Throughout this document, values are a machine-learned model's estimates of what the named functional would produce, not calculations or measurements. Some random noise has been added.

Question: For W substituting for Si and one W atom in an interstitial position in adjacent positions in the silicon lattice, what is the pair binding energy (neutral charge states, negative if unbound) in surrogate HSE06? Answer: about 2.12 eV.
Checked the surrogate HSE06 binding energy (energy released when two neutral defects form a neutral pair) for a defect pair in SiGe, ordered as zinc blende (the real alloy is random) with the Au-on-Ge substitution next to the Zr-on-Si substitution and got 1.15 eV.
For the interstitial trapping energy for a vacant site bordered by two Sn in substitutional positions in silicon after capturing N at an interstitial site (remark: all defects neutral), the surrogate HSE06 value is about 3.37 eV.
Based on surrogate HSE06, the overall cluster binding energy (all species neutral, positive when more stable than the fully separated parts) for a cluster of two Se substituted next to a vacancy in silicon is estimated at 5.7 eV.
This section concerns an interstitial Ag atom and the Hf-on-Ge substitution in adjacent positions in the SiGe, ordered as zinc blende (the real alloy is random) lattice, whose neutral-state binding energy in surrogate HSE06 is 2.0 eV.
Note that the surrogate HSE06 defect-pair binding energy (all species neutral, positive for attraction) for the Zr_Ge substitutional defect and the As-on-Si substitution on neighbouring sites in SiGe, ordered as zinc blende (the real alloy is random) is 1.1 eV.
According to surrogate HSE06, the neutral-pair binding energy for SiGe, ordered as zinc blende (the real alloy is random) with Li at an interstitial site sitting right next to C occupying one Ge site equals 0.4 eV.
Surrogate HSE06 | a single As atom replacing Si and the Re-on-Ge substitution side by side in SiGe | pair stabilization energy (energy saved by combining two neutral defects into a neutral complex) | 1.38 eV
Using surrogate HSE06, we find that the association energy (energy released on pairing, with all species neutral) for a pair of adjacent defects in germanium comprising a single Sn atom replacing Ge and a single vanadium interstitial is 0.37 eV.
Here the defect-pair binding energy for the F_Ge substitutional defect adjacent to the H-on-Si substitution in SiGe, ordered as zinc blende (the real alloy is random) (remark: all defects neutral) is given by surrogate HSE06 as about 2.29 eV.
With the surrogate HSE06 functional, the pair binding energy (energy of the isolated neutral defects minus that of the neutral pair) for the nearest-neighbour pair of one Pt atom in place of a host Ge atom and a single Mn interstitial in SiGe works out to about 1.5 eV.
Property: sequential binding energy (energy with which the preformed neutral cluster holds one further neutral interstitial); system: an interstitial Au atom trapped by a cluster of three Ga substituted next to a vacancy in silicon; surrogate HSE06 value: 4.5 eV.
Note that the surrogate HSE06 pair binding energy (energy of the isolated neutral defects minus that of the neutral pair) for one Cu atom in an interstitial position next to the W_Ge substitutional defect in SiGe, ordered as zinc blende (the real alloy is random) is 2.3 eV.
Note on the nearest-neighbour configuration of the Cr_i defect and In occupying one Ge site in SiGe (remark: all defects neutral): pair binding energy with surrogate HSE06 is about 1.2 eV.
For the pair binding energy (energy of the isolated neutral defects minus that of the neutral pair) of the first-neighbour pair formed by Pd on the Si sublattice and Zn at an interstitial site in Si (Fd-3m), surrogate HSE06 yields about 2.3 eV.
